These calculated values have been blurred a little, so none is exact

* ferroelectric orthorhombic HfO2, oxygen divacancy (V(O)–V(O)): approximate HSE06 transition level above valence band (+1/0) 3.46 eV